Surrogate-model predictions

Task: estimate the surrogate r²SCAN+rVV10 result for a LaRh<sub>2</sub>(111) [Fd-3m]/NaBiO<sub>3</sub>(0001) [R-3] junction (remark: this method failed a lab check: work of separation).
Answer: work of separation 4.26 J/m²

Q: What does surrogate r²SCAN+rVV10 give for a Ti<sub>2</sub>AlN(0001) [P6<sub>3</sub>/mmc]/Cr<sub>2</sub>O<sub>3</sub>(0001) [R-3c] junction (remark: this method failed a lab check: work of separation)?
A: The work of separation is 3.98 J/m².

Task: estimate the surrogate r²SCAN+rVV10 result for CuAu(101) on MoO2(010) (tugarinovite structure) (remark: this method has passed no lab check, and failed one on pairs that react).
Answer: work of separation 0.85 J/m²

Task: estimate the surrogate r²SCAN+rVV10 result for a PaIr<sub>3</sub>(100) [Pm-3m]/CdSe(100) [F-43m] junction (remark: this method failed a lab check: work of separation).
Answer: work of separation 2.11 J/m²

Q: What does surrogate r²SCAN+rVV10 give for a Co<sub>2</sub>FeAl(110) [Fm-3m]/BaO(100) [Fm-3m] junction (remark: this method failed a lab check: work of separation)?
A: The work of separation is 0.73 J/m².

Q: What does surrogate r²SCAN+rVV10 give for P4/nmm LaSF(001) on F-43m GaAs(100)?
A: The work of separation is 0.94 J/m².

Task: estimate the surrogate r²SCAN+rVV10 result for a PtGe<sub>2</sub>(110) [Pnnm]/CaHI(001) [P4/nmm] junction (remark: this method failed a lab check: work of separation).
Answer: work of separation 0.21 J/m²

Task: estimate the surrogate r²SCAN+rVV10 result for a ZrPtGe(001) [Pnma]/Ga<sub>2</sub>AsP(100) [P-4m2] [zincblende (110)] junction (remark: this method failed a lab check: work of separation).
Answer: work of separation 1.72 J/m²

Task: estimate the surrogate r²SCAN+rVV10 result for a 6H SiC(10-10)/CaPtO<sub>3</sub>(010) [Cmcm] junction.
Answer: work of separation 3.3 J/m²

Task: estimate the surrogate r²SCAN+rVV10 result for Fd-3m Ti2C(111) on Fm-3m TiC(100).
Answer: work of separation 4.29 J/m²

Q: What does surrogate r²SCAN+rVV10 give for a Mg(0001) [P6<sub>3</sub>/mmc]/ZrB<sub>2</sub>(10-11) [P6/mmm] junction?
A: The work of separation is 2.1 J/m².

Task: estimate the surrogate r²SCAN+rVV10 result for P-3m1 La2O3(01-11) on P-3m1 ThCu2P2(0001).
Answer: work of separation 1.04 J/m²